Estimates, from a fitted model

Columns: ML-estimated refractive index; ML-estimated thermal conductivity κ [W/(m K)]; ML-estimated coefficient of linear thermal expansion [10⁻⁶ K⁻¹]; ML-estimated band gap energy [electron-volts]
RbH$_5$As$_2$O$_8$ 1.55 1.39 26.1 5.32
AgCS 2.49 0.84 18.3 2.30
Mg$_3$Al$_2$Ge$_3$O$_{12}$ 1.78 4.30 6.7 5.89
CaH$_2$CBrO$_3$ 1.70 1.73 20.9 4.42
CrAsO4 [Cmcm] 1.96 8.7 7.2 3.28
K6In4Te9 2.36 0.77 23.8 2.00
ZrSi$_{0.8}$Ge$_{0.2}$O$_4$ 1.97 8.1 4.0 6.65
NdMnH4F3 1.71 2.07 18.0 4.19
As$_4$SbSi$_2$TlZn$_2$ 3.83 1.90 7.4 0.90
Ba0.591Mg0.2742Co0.0028Sr0.132F2 1.46 1.68 19.2 7.25
CoH$_6$Pt$_2$S$_6$ [P2$_1$/c, no. 14] 2.54 3.18 18.5 1.73
Na2CaS2O14H12 1.47 1.06 26.5 7.12
Mg0.4Zn0.6O 1.82 17.6 5.1 4.17
CuI$_2$ (copper diiodide) 2.86 1.48 23.0 1.48
Mg0.006Mn0.978Fe0.016Se0.6C0.4O3 1.79 2.02 13.4 4.01
GeN$_2$Cl$_8$F$_6$ 1.63 1.04 32.1 3.64
Ba$_2$MgAs$_2$(H$_2$O$_5$)$_2$ 1.70 1.72 14.9 5.28
PdCl$_4$ (palladium(IV) chloride) 2.39 3.26 26.4 1.42
CuCCl$_3$O$_4$ [P6$_3$/mmc, no. 194] 1.78 2.00 24.8 2.64
Mg$_2$SeO$_3$F$_2$ 1.62 3.03 16.3 5.86
ZnCu3Li6I2O6 2.02 1.62 19.3 2.34
Ca$_3$Y$_2$(TeO$_4$)$_3$ 1.89 1.71 12.6 3.79
BeGa2O4 1.88 13.2 7.6 5.65
KBi$_5$H$_2$Se$_9$ 4.02 0.59 19.4 0.77